# Approximate values from a learned model for real and hypothetical materials

| Formula | Symmetry | Method | Debye temperature θ_D [K] |
|---|---|---|---|
| Y3Tl5Ge3Br8 | C2/m | ML-r²SCAN+rVV10 | 145 |
| Sr6Bi5Te | C2/m, No. 12 | ML-r²SCAN+rVV10 | 167 |
| GaO(OH) | Cmc21 | ML-r²SCAN+U+rVV10 | 562 |
| Pt6CrAs2 | P-62m | ML-r2SCAN | 196 |
| CeUI6 | P1, No. 1 | ML-r²SCAN+rVV10 | 114 |
| Sc2AsS | P63/mmc | ML-r2SCAN | 479 |
| Y3Mg5Sc2Zn | Immm, No. 71 | ML-r2SCAN | 323 |
| CaRhAl4Si2 | P4/mmm, No. 123 | ML-r2SCAN | 502 |